Please note that all values here are machine-learned estimates of the indicated method's results, not actual calculations or measurements. Some random noise has been added.

The entry for zinc-blende InP with the Sb_P substitutional defect sitting right next to a single Pt interstitial records the estimated HSE06 complex binding energy (sum of the two neutral formation energies minus that of the neutral pair) as 0.1 eV.
With the estimated HSE06 functional, the binding energy (drop in energy from two distant neutral defects to one neutral pair) for the Ga monovacancy in the first coordination shell of an extra Na atom between lattice sites in GaSb works out to about 1.0 eV.
Turning to Bi occupying one Sr site and the Nb_Sr substitutional defect in adjacent positions in the SrTiO3 lattice, the estimated HSE06 neutral complex binding energy amounts to 0.1 eV.
[estimated HSE06] The neutral complex binding energy for the S-on-O substitution and an extra Ag atom between lattice sites side by side in α-Al2O3 is 0.5 eV.
Next is a defect pair in bixbyite Y2O3 with As on the O sublattice next to one Zr atom in place of a host Y atom, where estimated HSE06 puts the binding energy (drop in energy from two distant neutral defects to one neutral pair) at 3.65 eV.
The estimated HSE06 data give the binding energy for a pair of adjacent defects in cuprite Cu2O comprising Al occupying one Cu site and the Ca_Cu substitutional defect (remark: all defects neutral) as about 1.0 eV.
Our estimated HSE06 estimate of the binding energy for the Si_O substitutional defect in the first coordination shell of substitutional Cl on the O site in litharge-type SnO (remark: all defects neutral) is 1.3 eV.
With exchange and correlation described by estimated HSE06, the neutral binding energy (referenced to the two isolated neutral defects, positive if pairing is favoured) for an empty Y lattice site in the first coordination shell of Ca on the Y sublattice in bixbyite Y2O3 is -1.40 eV.
The table lists the estimated HSE06 binding energy (drop in energy from two distant neutral defects to one neutral pair) for the first-neighbour pair formed by the Cl-on-C substitution and a single Se atom replacing C in 4H-SiC as about 0.03 eV.
Going by estimated HSE06, the neutral-state binding energy for Cr at an interstitial site and the Be-on-Ga substitution side by side in crystalline InGaZnO4, with Ga and Zn ordered in rows should be 4.03 eV.
The value we adopt for the estimated HSE06 binding energy (cost of moving the two defects far apart, all species neutral) of a pair of adjacent defects in zinc-blende GaSb comprising the Ru_i defect and a single P atom replacing Sb is 0.8 eV.
The table lists the estimated HSE06 pair binding energy (energy of the isolated neutral defects minus that of the neutral pair) for monolayer MoTe2 containing W at a site normally held by Te and one Ru atom in place of a host Te atom as nearest neighbours as 0.5 eV.
For the nearest-neighbour pair of Co substituting for Al and the Ta interstitial in rhombohedral LaAlO3, the association energy (energy released on pairing, with all species neutral) at the estimated HSE06 level of theory is about 6.1 eV.
